Surrogate-model predictions for materials that may not exist

According to ML-HSE06 + SOC, Si0.09375Ge0.90625/ZnS0.625Se0.25Te0.125 on Hg0.3125Mg0.6875S(110) (remark: this method failed a lab check) has a conduction band offset ΔE$_c$ (positive if lower in Si$_{0.09375}$Ge$_{0.90625}$) of 0.12 eV.
At the ML-HSE06 level, GeSeO [P1] shows an estimated band gap of 2.59 eV.
At the ML-PBEsol level, Ni$_5$LiS$_4$ [C2] shows a modulus of rigidity of 46.2 GPa.
At the ML-r²SCAN with HSE06 band edges level, the interface between TaPt$_2$ and AlP(001) (remark: this method failed a lab check) shows an n-type SBH of 0.79 eV.
According to ML-r²SCAN+rVV10 with HSE06 band edges, SrCO$_3$(101) grown on Cu$_2$CdGeS$_4$(110) has a valence band offset ΔE$_v$ (positive if lower in Cu$_2$CdGeS$_4$) of -2.05 eV.
According to ML-r2SCAN, Cu5Mo4Ni [P4/mmm] has a modulus of rigidity of 76 GPa.
At the ML-r²SCAN with HSE06 band edges level, the interface between PdTe and Si(100), with Ga segregation (remark: this method failed a lab check) shows an n-type SBH of 0.64 eV.
According to ML-r²SCAN+rVV10, a (0 0 1)-oriented Ir$_2$Lu$_4$O surface [I4/mmm] has an electron work function of 2.96 eV.